Predictions of a model fitted to DFT for known or invented materials (not first-principles results):

Ga12 In2 Ni2 Sc1 Ta1 (space group Amm2, No. 38) by ML-r2SCAN => V/N 17.3 Å^3/atom
Ge1 Mg4 Ni2 Sn2 (space group P1, No. 1) by ML-r2SCAN => Poisson's ratio ν 0.293